crystal; symmetry; theory; result
Ba4Al2ZrTeO12; C2/m; ML-DFT (r2SCAN); r2SCAN electronic dielectric constant 4.16
thulium manganese chromium oxide TmMn3Cr4O12; Im-3; ML-r2SCAN+U and HSE06; electronic contribution to the dielectric constant 5.49
Y4Cu4Hg4B3IrSe8; P-1; ML-hybrid DFT (HSE06); electronic contribution to the dielectric constant 10.0
Li2BaCl4; I422; ML-hybrid DFT (HSE06); electronic contribution to the dielectric constant 2.74
SrCaSi4Pb2O12; P-1; ML-r2SCANh; electronic contribution to the dielectric constant 3.14
K9Rb5Na6Te6S4; P63/mmc; ML-DFT (r2SCAN); r2SCAN electronic dielectric constant 3.67
Na3CdAlSi2O8; P21212; ML-DFT (r2SCAN); electronic contribution to the dielectric constant 2.58
FeGeO3; R-3m; ML-r2SCAN+U and HSE06; electronic contribution to the dielectric constant 3.58
BaSbAsO6; P312; ML-hybrid DFT (HSE06); electronic contribution to the dielectric constant 3.15
Ce2HfZrSe2O5; P3m1; ML-hybrid DFT (HSE06); electronic contribution to the dielectric constant 5.53
Li2Sr6Mg3ZrS12; C2/m; ML-DFT (r2SCAN); r2SCAN electronic dielectric constant 4.95
barium hafnium zirconium oxide Ba8Hf3Zr5O24; Pm-3m; ML-r2SCANh; electronic contribution to the dielectric constant 4.20
Zn2SnGeP4; I-4; ML-r2SCAN and r2SCAN+rVV10; electronic contribution to the dielectric constant 10.5
NaBa7Fe2Ti3Nb3O24; R3m; ML-PBEsol+U; electronic contribution to the dielectric constant 6.31
SnCuSF; P4/nmm; ML-hybrid DFT (HSE06); electronic contribution to the dielectric constant 7.98
FrZrO(NO3)3; P21; ML-DFT (r2SCAN); electronic contribution to the dielectric constant 2.55
Sr2HfSn2C2O12; Pnma; ML-DFT (r2SCAN); electronic contribution to the dielectric constant 3.29
barium calcium nickel oxide BaCa2Ni2O7; P21; ML-hybrid DFT (HSE06); electronic contribution to the dielectric constant 5.58
Ca3GeC2O9; P-1; ML-hybrid DFT (HSE06); electronic contribution to the dielectric constant 2.79
barium lithium yttrium sulfide BaLiYS3; Cmcm; ML-DFT (r2SCAN); electronic contribution to the dielectric constant 4.94
RbK2GdV2O8; P-3m1; ML-DFT (r2SCAN); electronic contribution to the dielectric constant 3.17
Tb2Pd(SO4)2(TeO3)2; P-1; ML-hybrid DFT (HSE06); electronic contribution to the dielectric constant 3.27
Sm(HCO2)3; R3m; ML-DFT (r2SCAN); electronic contribution to the dielectric constant 2.91
TeI2; Pnnm; ML-r2SCAN and r2SCAN+rVV10; electronic contribution to the dielectric constant 8.4
Ba2Te3Pd2SO12; Pnma; ML-DFT (r2SCAN); electronic contribution to the dielectric constant 4.19
BaCa3Te4; P-1; ML-r2SCAN and r2SCAN+rVV10; electronic contribution to the dielectric constant 5.80
Gd2SiB4O11; P-1; ML-DFT (r2SCAN); r2SCAN electronic dielectric constant 3.33
ZnSiO3; Cmcm; ML-DFT (r2SCAN); r2SCAN electronic dielectric constant 3.69
BaCGeO5; C2/c; ML-hybrid DFT (HSE06); electronic contribution to the dielectric constant 2.97
In2GeS4; Pnma; ML-r2SCAN and HSE06; electronic contribution to the dielectric constant 7.51
Ag3In2(AsO4)3; C2/c; ML-r2SCAN and HSE06; electronic contribution to the dielectric constant 3.51
actinium holmium sulfide AcHo3S6; P21/m; ML-hybrid DFT (HSE06); electronic contribution to the dielectric constant 5.79